Estimated by a model fitted to DFT

We ran ML-estimated r2SCAN on interstitial F in Ir (fcc) and found that its energy barrier for diffusion (excluding formation) is 1.35 eV.
When In migration by the interstitial mechanism in CaF2 (space group Fm-3m) (fluorite-type, charge +1) is calculated with estimated r2SCAN, the diffusion barrier is 1.2 eV.
We ran surrogate HSE06 on Ag on interstitial sites carrying total charge +2 in Si3N4 (β-phase) and found that its migration barrier is 0.2 eV.
When Re in interstitial configuration carrying total charge +1 in GaP (zinc-blende) is calculated with ML-estimated r2SCAN, the migration energy is 1.34 eV.
We ran ML-estimated HSE06 on interstitial Sc atoms [+1] in ZnO (wurtzite) and found that its migration barrier is 0.89 eV.
We ran ML-predicted r2SCAN on the P_Ge–V_Ge complex in the -1 charge state in Ge (space group Fd-3m) (diamond-cubic) and found that its long-range migration barrier is 1.55 eV.
We ran estimated r2SCAN on W in interstitial configuration [+6] in orthorhombic YF3 and found that its migration energy is 2.7 eV.
We ran ML-r2SCAN on diffusing Ru interstitials in the +1 charge state in GaN (wurtzite) and found that its diffusion barrier is 1.23 eV.